Estimates from a network trained on simulations for materials that may not exist

* CsCuFe2Se4 (P2): ML-r2SCAN with spin–orbit coupling Eg (r2SCAN+SOC) 0.81 eV
* Al2SeOBr2 (Cm): ML-r2SCAN with spin–orbit coupling Eg (r2SCAN+SOC) 3.76 eV
* PaO2Cl (Cmcm): ML-r2SCAN with spin–orbit coupling Eg (r2SCAN+SOC) 2.68 eV
* Sc3In5O12 (Ia-3d): ML-r2SCAN with spin–orbit coupling Eg (r2SCAN+SOC) 2.50 eV
* CsTlMg2F6 (P4/mmm): ML-r2SCAN with spin–orbit coupling Eg (r2SCAN+SOC) 4.76 eV
* SrYAuO3 (Cmcm): ML-r2SCAN with spin–orbit coupling Eg (r2SCAN+SOC) 2.78 eV
* KCuCl4 (C2/c): ML-r2SCAN with spin–orbit coupling Eg (r2SCAN+SOC) 0.91 eV
* Rb2PtS2 (Immm): ML-r2SCAN with spin–orbit coupling Eg (r2SCAN+SOC) 1.50 eV
* SrCeCS (R-3m): ML-r2SCAN with spin–orbit coupling Eg (r2SCAN+SOC) 0.37 eV
* Rb2LuWO4(PO4) (Ibca): ML-r2SCAN with spin–orbit coupling Eg (r2SCAN+SOC) 5.04 eV
* C19H12F5NO2S (P-1): ML-r2SCAN with spin–orbit coupling Eg (r2SCAN+SOC) 3.03 eV
* Zn2WO4 (P2/c): ML-r2SCAN with spin–orbit coupling Eg (r2SCAN+SOC) 0.98 eV
* TlMnInF6 (Imma): ML-r2SCAN with spin–orbit coupling Eg (r2SCAN+SOC) 2.31 eV
* Fr2UCuAsS2O6 (Fdd2): ML-r2SCAN with spin–orbit coupling Eg (r2SCAN+SOC) 1.05 eV
* Ca3(SiO4)(SbO3)2 (P21): ML-r2SCAN with spin–orbit coupling Eg (r2SCAN+SOC) 3.23 eV
* CsKSeSb2 (Imm2): ML-r2SCAN with spin–orbit coupling Eg (r2SCAN+SOC) 0.82 eV